Estimates, from a fitted model

# ML-estimated Young's modulus [GPa]; ML-estimated melting point [kelvin]; ML-estimated highest optical mode frequency [cm^-1]; ML-estimated formation enthalpy [eV/atom]; ML-estimated thermal conductivity [W/(m K)]
La0.8Dy0.2Cu6 95 1239 250 -0.11 31
TiCoSb0.78Sn0.22 193 1699 280 -0.61 13
Fm-3m C5HfNbNdTaTi 370 2918 740 -0.80 16
R-3m Ta0.54Fe0.259Mn0.111Al0.09 247 1906 360 -0.18 10
Pd1.18Al1.82 184 1575 340 -0.81 78
LaPPt3S10 49.1 1196 550 -0.68 3.5
Cd7Mn 60 697 150 0.03 31
Nb0.09Co0.91C 325 1597 900 0.03 13
Ni5Cl2 91 1161 320 -0.37 15
CoTe (cobalt(II) telluride) 113 1293 240 -0.20 15
P63/mmc Ti0.8In0.2 132 1639 270 -0.16 5.4
C9Mg8NTi2 171 1805 1200 -0.21 7.2
Pt2.52Rh1.48 264 2035 210 0.00 90
Pnma FeGeMg 115 1202 310 -0.21 5.8
Mg3Nb2Al18 138 1238 380 -0.19 12
Sc1.1Yb0.9Si2O7 201 2167 1100 -3.51 5.0
Cd6Gd5Ni19 146 1484 280 -0.31 22
MoNiZr 175 1725 310 -0.26 13
HoPt 110 2194 150 -1.19 31
Pt0.85Rh0.15 190 1797 200 0.02 49
Al0.8Co6.29C0.03W0.88 268 1532 320 -0.09 20
P21/c Ag3AlF6 49.4 882 610 -2.24 1.0
Pt4In 184 1703 180 -0.32 23
NbO8P2Ta 108 1300 1200 -2.69 3.0